Ni₂MnSnO₆ in R3 by ML-HSE -> predicted band gap 2.65 eV
Sc₃Cu₃Se₂S₅ in P4/m by ML-HSE -> predicted band gap 0.04 eV
ordered Sc₃BiTe₀.₅Se₁.₅ in C2/m by ML-HSE -> predicted band gap 0.00 eV
V₄S₇ in P1̄ by ML-DD-r2SCANH with spin-orbit coupling -> predicted band gap 0.48 eV
RbBiPo₂ in R3̄m by ML-DD-r2SCANH with spin-orbit coupling -> predicted band gap 0.68 eV
Cu₂MgP₂Se₆ in R3 by ML-HSE06+D3 -> predicted band gap 2.29 eV
Cu₂CdGeS₄ in Pc by ML-HSE -> predicted band gap 1.76 eV
K₄US₄ in C2/m by ML-HSE -> predicted band gap 2.48 eV